These calculated values have been blurred a little, so none is exact.

The approximate r2SCAN prediction for the grain boundary segregation free energy of Pt with Co in solid solution (850 K) is -0.07 eV.
Question: For the boron dopant replacing silicon at site 1 of atomic plane 4 (coordinated by 4 Si) at the interface between silicon and amorphous Ni₀.₅₀Si₀.₅₀, sample 1, what is the segregation energy with respect to a bulk site in approximate HSE06 + spin-orbit coupling? Answer: about -0.70 eV.
Approximate r2SCAN (VASP, relaxed) puts the segregation energy with respect to a bulk site for the boron dopant replacing silicon at site 4 of atomic plane 3 (coordinated by 4 Si) at the interface between silicon and amorphous Ti₀.₅₀Si₀.₅₀, sample 14 at about -0.61 eV.
In approximate r2SCAN, the shift of the VBO and CBO (Al₀.₂₅Ga₀.₇₅As − GaAs) associated with the Al₀.₂₅Ga₀.₇₅As/GaAs(001) heterojunction with an interfacial Bi_As defect (impurity sheet density 0.78×10¹⁴ cm⁻²) is about -0.01 eV.
